At the ML-GGA-PBEsol level, Ba₅Al₄Co₃Cu₂ (P6̄) shows a formation energy of -0.1 eV/atom.
At the ML-r²SCAN with HSE06 band edges level, a F_O center in ZnTiO₃ (zinc metatitanate) (R3c) (in the growth that favours it most) (remark: further charges may be stable) shows a formation energy (E_F = E_g/2) of -0.7 eV.
At the ML-r²SCAN level, amorphous Co₄₃B₂₉Ni₂₈ (remark: a learned potential made the glass) shows a dens. of 8.1 g cm⁻³.
According to ML-r²SCAN+rVV10, Ti6WO15 (P21/m) has a CBM effective mass of 1.5 m_e.
At the ML model of the study of adsorption in HSE06 (starting from r²SCAN+rVV10's structures) level, the (0 1 0) NaLiCuP surface (Pmn2₁) shows an E_ads(H) from HSE06 of 0.6 eV.
According to ML-HSE, ordered K₀.₅Rb₀.₅In₃O₅ (Aea2) has an estimated bandgap energy of 2.8 eV.
According to ML-r²SCAN, AlVO4 (I-4) has an optical permittivity ε_opt of 2.5.
According to ML-r²SCAN, SrHg₂Ge₄Te₈ (P1̄) has a G-modulus of 10 GPa.